Estimates for ideal, clean interfaces

Q: What does ML-predicted r2SCAN+rVV10 give for Mo(100) covered by Ti2N(110)?
A: The work of interfacial separation is 4.43 J/m^2.

Task: estimate the ML-predicted r2SCAN+rVV10 result for P4/mmm NbIr(110) on I-42d CuPN2(101) (remark: this method failed a lab check: work of separation).
Answer: work of interfacial separation 3.96 J/m^2

Q: What does ML-predicted r2SCAN+rVV10 give for RuSb2(101) covered by Hf2Si(001) (remark: this method failed a lab check: work of separation)?
A: The work of interfacial separation is 4.05 J/m^2.

Task: estimate the ML-predicted r2SCAN+rVV10 result for P63/mmc Tl(10-10) on P63/mmc Na3Sb(0001) (remark: this method failed a lab check: work of separation).
Answer: work of interfacial separation 0.52 J/m^2

Q: What does ML-predicted r2SCAN+rVV10 give for Pr2O2Te(101) covered by Bi2O2Te(101)?
A: The work of interfacial separation is 1.28 J/m^2.

Q: What does ML-predicted r2SCAN+rVV10 give for GeS(100) covered by WC(10-10) (remark: this method failed a lab check: work of separation)?
A: The work of interfacial separation is 0.82 J/m^2.

Q: What does ML-predicted r2SCAN+rVV10 give for PtGe(011) covered by TiAl(101)?
A: The work of interfacial separation is 2.7 J/m^2.

Q: What does ML-predicted r2SCAN+rVV10 give for Cu2ZnGeS4(001) covered by ferroelectric orthorhombic ZrO2(100)?
A: The work of interfacial separation is 0.98 J/m^2.

Q: What does ML-predicted r2SCAN+rVV10 give for SrHBr(001) covered by TiRe(100) (remark: this method failed a lab check: work of separation)?
A: The work of interfacial separation is 0.6 J/m^2.

Q: What does ML-predicted r2SCAN+rVV10 give for Pt3Si(10-1) covered by bcc W(110)?
A: The work of interfacial separation is 4.5 J/m^2.

Task: estimate the ML-predicted r2SCAN+rVV10 result for TaP(103) covered by V2C(110).
Answer: work of interfacial separation 4.09 J/m^2

Task: estimate the ML-predicted r2SCAN+rVV10 result for the CuAu(101)/Co-terminated CoSi(111) interface (remark: this method has passed no lab check, and failed one on pairs that react).
Answer: work of separation (WoS) 2.55 J/m^2

Q: What does ML-predicted r2SCAN+rVV10 give for La2BiO2(101) covered by CuAl2(110)?
A: The work of interfacial separation is 1.37 J/m^2.

Task: estimate the ML-predicted r2SCAN+rVV10 result for BaMg2Bi2(0001) covered by InAs(110).
Answer: work of interfacial separation 0.71 J/m^2

Q: What does ML-predicted r2SCAN+rVV10 give for Cmcm TiSi2(021) on Fm-3m NaCl(110) (remark: this method failed a lab check: work of separation)?
A: The work of interfacial separation is 0.29 J/m^2.

Task: estimate the ML-predicted r2SCAN+rVV10 result for SrGa4(103) covered by Li(110).
Answer: work of interfacial separation 1.43 J/m^2

Q: What does ML-predicted r2SCAN+rVV10 give for AgMg(110) on TiB(101) (FeB structure) (remark: this method has passed no lab check, and failed one on pairs that react)?
A: The work of separation (WoS) is 2.68 J/m^2.

Task: estimate the ML-predicted r2SCAN+rVV10 result for C2/c Y2GeO5(10-1) on C2/m HgCdO2(100).
Answer: work of interfacial separation 0.9 J/m^2

Task: estimate the ML-predicted r2SCAN+rVV10 result for P-3m1 HfTe2(0001) on I4/mcm Hf2Si(001).
Answer: work of interfacial separation 1.8 J/m^2

Q: What does ML-predicted r2SCAN+rVV10 give for SnSe(100) [Pnma] covered by cubic HfO2(111)?
A: The work of interfacial separation is 0.4 J/m^2.

Task: estimate the ML-predicted r2SCAN+rVV10 result for the La(001)/KBr(001) interface (remark: this method failed a lab check: a work of adhesion's change between two substrates).
Answer: work of separation (WoS) 0.37 J/m^2

Q: What does ML-predicted r2SCAN+rVV10 give for I4/mmm In(001) on Fd-3m Si(111) (remark: this method failed a lab check: work of separation)?
A: The work of interfacial separation is 1.79 J/m^2.

Q: What does ML-predicted r2SCAN+rVV10 give for GeS(001) covered by Cu6Sn5(001) (remark: this method failed a lab check: work of separation)?
A: The work of interfacial separation is 0.79 J/m^2.

Task: estimate the ML-predicted r2SCAN+rVV10 result for Cmcm CaAg(010) on P63/m Ba4Ta2O9(0001) (remark: this method failed a lab check: work of separation).
Answer: work of interfacial separation 0.82 J/m^2